Properties predicted by machine learning (not calculations):

BaSnTiO5 (P-1) by ML-r²SCAN => predicted band-gap energy 3.25 eV